Estimates, from a fitted model

# ML-estimated elastic constant C44 [GPa]; ML-estimated thermal conductivity k [W/(cm K)]; ML-estimated melting point [K]; ML-estimated enthalpy of formation [eV atom⁻¹]; ML-estimated highest phonon frequency [cm⁻¹]
Fe0.9Ti0.1, 107, 0.20, 1600, -0.08, 336
Y0.7Ti0.3, 25.7, 0.047, 1400, -0.05, 181
Mg0.982Ba0.018O2Ag2, 22.9, 0.025, 1400, -1.3, 555
NiSn3, 31.7, 0.31, 830, -0.19, 202
F2, 1.66, 0.023, 78, -0.22, 1108
CeCo2B2O, 100, 0.09, 1900, -1.2, 808
Pr0.6Y0.4, 17.2, 0.09, 1300, -0.07, 135
Na0.85Tl0.15SmO2, 47.3, 0.016, 1800, -2.9, 531
Fe0.744Mn0.186O, 52, 0.046, 1600, -1.6, 532
CsLiAuI5, 6.2, 0.0046, 620, -0.8, 264
P0.14V0.86O1.01, 96, 0.046, 2100, -2.3, 638
Er2S7Te2, 14.3, 0.018, 1100, -1.1, 385
Mg0.97Mn0.03H2O2, 22.2, 0.14, 1000, -1.9, 3985
PrFe6Ga6, 54, 0.077, 1400, -0.31, 314
LaKCdO3, 33.3, 0.023, 1700, -2.4, 534
Er2Hf, 33.0, 0.11, 1800, -0.07, 128
GePd3, 69, 0.038, 1400, -0.49, 231
ordered K1.5Li0.5CrO4 (P-3m1), 13.9, 0.018, 1000, -2.1, 965
MoNbTi, 47.6, 0.28, 2100, -0.12, 293
Yb3V3FeCo2O16, 51, 0.026, 1600, -2.6, 900
PrAu3F12, 8.3, 0.012, 620, -1.9, 632
Dy1.9Nd0.1Hf2O7, 96, 0.017, 2600, -3.9, 795
Nb3.62Si0.38, 67, 0.12, 2200, -0.17, 318
Ni2LuZnB2, 84, 0.26, 1500, -0.52, 660